Crystal	Space group	System	Functional	Result
tetragonal K2HfBr5Cl	I4mm, No. 107	at 300 K	ML-r2SCAN+rVV10	phonon thermal conductivity of the isotopically pure crystal 0.4 W m-1 K-1
monoclinic CaY2Se4	P2/m, No. 10	-	ML-r2SCAN+rVV10	average LTC at 300 K excluding isotope scattering, from r2SCAN Boltzmann transport calculations 5 W m-1 K-1
monoclinic C11H12O4	Cc, No. 9	at 300 K	ML-r2SCAN	phonon thermal conductivity of the isotopically pure crystal 1.3 W m-1 K-1
orthorhombic MgB2C2	Pnnm, No. 58	-	ML-r2SCAN	average LTC at 300 K excluding isotope scattering, from r2SCAN Boltzmann transport calculations 52 W m-1 K-1
orthorhombic RuW7S16	Amm2, No. 38	temperature: 300	ML-r2SCAN+rVV10	average LTC at 300 K excluding isotope scattering, from r2SCAN Boltzmann transport calculations 71 W m-1 K-1
Ag2ZnRuO4	P-1	at 300 K	ML-r2SCAN	phonon thermal conductivity of the isotopically pure crystal 8 W m-1 K-1
monoclinic RbNdMnO3	C2/m, No. 12	at 300 K	ML-r2SCAN	phonon thermal conductivity of the isotopically pure crystal 2.7 W m-1 K-1
rhombohedral ZnMn2UO6	R3, No. 146	at 300 K	ML-r2SCAN+U	phonon thermal conductivity of the isotopically pure crystal 2.8 W m-1 K-1
trigonal YCuS2	P3m1, No. 156	-	ML-r2SCAN	average LTC at 300 K excluding isotope scattering, from r2SCAN Boltzmann transport calculations 4 W m-1 K-1
cubic SrTcO3	Pm-3m, No. 221	at 300 K	ML-r2SCAN+U	phonon thermal conductivity of the isotopically pure crystal 7 W m-1 K-1
tetragonal BeGeP2	P-4m2, No. 115	temperature: 300	ML-r2SCAN+rVV10	average LTC at 300 K excluding isotope scattering, from r2SCAN Boltzmann transport calculations 109 W m-1 K-1
tetragonal NaCu2VSe4	P-42m, No. 111	at 300 K	ML-r2SCAN+rVV10	phonon thermal conductivity of the isotopically pure crystal 2.1 W m-1 K-1
triclinic LiRh(CO3)2	P-1, No. 2	at 300 K	ML-r2SCAN+U	phonon thermal conductivity of the isotopically pure crystal 8 W m-1 K-1
NdTiSbO6	P-31c	at 300 K	ML-r2SCAN	phonon thermal conductivity of the isotopically pure crystal 6 W m-1 K-1
monoclinic Cs3SiSe3	C2/m, No. 12	at 300 K	ML-r2SCAN	phonon thermal conductivity of the isotopically pure crystal 0.4 W m-1 K-1
monoclinic Y6NiGe2S14	Cc, No. 9	at 300 K	ML-r2SCAN	phonon thermal conductivity of the isotopically pure crystal 1.0 W m-1 K-1
orthorhombic ZnNiTiO4	Imma, No. 74	at 300 K	ML-r2SCAN+U	phonon thermal conductivity of the isotopically pure crystal 11 W m-1 K-1
triclinic Y8Al7CrO24	P-1, No. 2	-	ML-r2SCAN	average LTC at 300 K excluding isotope scattering, from r2SCAN Boltzmann transport calculations 9 W m-1 K-1
rhombohedral Ba3As2O6	R-3m, No. 166	temperature: 300	ML-r2SCAN	average LTC at 300 K excluding isotope scattering, from r2SCAN Boltzmann transport calculations 1.1 W m-1 K-1
tetragonal MgHgZn2Te4	I-4, No. 82	temperature: 300	ML-r2SCAN+rVV10	average LTC at 300 K excluding isotope scattering, from r2SCAN Boltzmann transport calculations 2.3 W m-1 K-1
orthorhombic Gd3AlZnGaMoO11	Imma, No. 74	at 300 K	ML-r2SCAN+U	phonon thermal conductivity of the isotopically pure crystal 3 W m-1 K-1
triclinic Hf3Fe4Te3O18	P-1, No. 2	at 300 K	ML-r2SCAN	phonon thermal conductivity of the isotopically pure crystal 3 W m-1 K-1
tetragonal NaMgAlTe3	I-42d, No. 122	temperature: 300	ML-r2SCAN+rVV10	average LTC at 300 K excluding isotope scattering, from r2SCAN Boltzmann transport calculations 1.3 W m-1 K-1
TaW17MoS35	R-3	temperature: 300	ML-r2SCAN+rVV10	average LTC at 300 K excluding isotope scattering, from r2SCAN Boltzmann transport calculations 21 W m-1 K-1